Mg2CdSeS2 in Cmc21, substitutional P impurity at the S site (PS) by an ML model of the study of a defect (r2SCAN+rVV10, against HSE06's band edges) (remark: further charges may be stable) -> defect's formation energy in mid-gap, under the growth that favours it 1.45 eV
strontium selenite (SrSeO3) in P21/m, Se-on-Sr antisite defect (SeSr), under the most favorable growth conditions for the defect by ML-r2SCAN with HSE06 band edges (remark: further charges may be stable) -> formation energy with Fermi level in mid gap 1.75 eV
hexaboron monoxide (B6O) in R-3m, substitutional Cl impurity at the O site (ClO), under the most favorable growth conditions for the defect by ML-r2SCAN with HSE06 band edges (remark: further charges may be stable) -> formation energy with Fermi level in mid gap 2.40 eV
Sr2Mg2GeSi in P4mm, substitutional Y impurity at the Sr site (YSr), under the most favorable growth conditions for the defect by ML-r2SCAN with HSE06 band edges (remark: further charges may be stable) -> formation energy with Fermi level in mid gap 0.33 eV
Sc4B6O15 in R3, interstitial Mg (Mg(i)), under the most favorable growth conditions for the defect by ML-r2SCAN with HSE06 band edges (remark: further charges may be stable) -> formation energy with Fermi level in mid gap 0.36 eV
AgZnGaTe3 in Cm, interstitial Al (Al(i)) by an ML model of the study of a defect (r2SCAN+rVV10, against HSE06's band edges) (remark: further charges may be stable) -> defect's formation energy in mid-gap, under the growth that favours it 2.65 eV
lead hafnium oxide (PbHfO3) in I4/m, substitutional Pd impurity at the Hf site (PdHf) by an ML model of the study of a defect (r2SCAN, against HSE06's band edges) (remark: further charges may be stable) -> defect's formation energy in mid-gap, under the growth that favours it 1.68 eV
Na3Ga2(PO4)3 in R-3, substitutional Mg impurity at the Na site (MgNa), under the most favorable growth conditions for the defect by ML-r2SCAN with HSE06 band edges (remark: further charges may be stable) -> formation energy with Fermi level in mid gap 0.62 eV
Ag2MgSnSe4 in P-42m, Se self-interstitial (Se(i)), under the most favorable growth conditions for the defect by ML-r2SCAN+rVV10 with HSE06 band edges (remark: further charges may be stable) -> formation energy with Fermi level in mid gap 1.29 eV
Bi2Te2S in R-3m, interstitial H (H(i)), under the most favorable growth conditions for the defect by ML-r2SCAN+rVV10 with HSE06 band edges (remark: further charges may be stable) -> formation energy with Fermi level in mid gap 1.35 eV
Hg2MgS3 in Cmc21, S-on-Hg antisite defect (SHg), under the most favorable growth conditions for the defect by ML-r2SCAN with HSE06 band edges (remark: further charges may be stable) -> formation energy with Fermi level in mid gap 1.72 eV
MgSr3Te4 in I-42m, substitutional Eu impurity at the Sr site (EuSr), under the most favorable growth conditions for the defect by ML-r2SCAN with HSE06 band edges (remark: further charges may be stable) -> formation energy with Fermi level in mid gap 0.15 eV
Nb2Ir2GaAs in I-42d, Ga vacancy (VGa), under the most favorable growth conditions for the defect by ML-r2SCAN with HSE06 band edges (remark: further charges may be stable) -> formation energy with Fermi level in mid gap 3.64 eV
CdBeS2 in Pna21, substitutional O impurity at the Be site (OBe), under the most favorable growth conditions for the defect by ML-r2SCAN with HSE06 band edges (remark: further charges may be stable) -> formation energy with Fermi level in mid gap 2.95 eV
AgMg2AlSe4 in I-42m, Th on Al's site, in the growth that favours it most by ML-r2SCAN+rVV10 with HSE06 band edges (remark: further charges may be stable) -> formation energy with Fermi level in mid gap 1.92 eV
YAgTe2 in P-3m1, substitutional As impurity at the Te site (AsTe) by an ML model of the study of a defect (r2SCAN+rVV10, against HSE06's band edges, with one trapped carrier's self-interaction removed) (remark: further charges may be stable) -> defect's formation energy in mid-gap, under the growth that favours it 0.68 eV
Zn2Sn2Sb3As in C2, substitutional Ge impurity at the Sb site (GeSb) by an ML model of the study of a defect (r2SCAN+rVV10, against HSE06's band edges) (remark: further charges may be stable) -> defect's formation energy in mid-gap, under the growth that favours it 0.33 eV
GeS in R3m, interstitial S, in the growth that favours it most by ML-r2SCAN+rVV10 with HSE06 band edges (remark: further charges may be stable) -> formation energy with Fermi level in mid gap 1.76 eV
Cd5SeS4 in R3m, Se on S's site, in the growth that favours it most by ML-r2SCAN+rVV10 with HSE06 band edges (remark: further charges may be stable) -> formation energy with Fermi level in mid gap -0.03 eV
hafnium triselenide (HfSe3) in Cmcm, substitutional O impurity at the Se site (OSe), under the most favorable growth conditions for the defect by ML-r2SCAN+rVV10 with HSE06 band edges (remark: further charges may be stable) -> formation energy with Fermi level in mid gap 1.63 eV
Al2Si2O7 in C2/c, B on O's site, in the growth that favours it most by ML-r2SCAN with HSE06 band edges (remark: further charges may be stable) -> formation energy with Fermi level in mid gap 4.41 eV
YAlTe3 in R3m, interstitial Te, in the growth that favours it most by ML-r2SCAN+rVV10 with HSE06 band edges (remark: further charges may be stable) -> formation energy with Fermi level in mid gap 1.50 eV
PtGeSe in Pca21, substitutional Sb impurity at the Se site (SbSe), under the most favorable growth conditions for the defect by ML-r2SCAN with HSE06 band edges (remark: further charges may be stable) -> formation energy with Fermi level in mid gap 0.77 eV
Y4Al4O11 in P1, Mg on Al's site by an ML model of the study of a defect (r2SCAN, against HSE06's band edges) (remark: further charges may be stable) -> defect's formation energy in mid-gap, under the growth that favours it -0.27 eV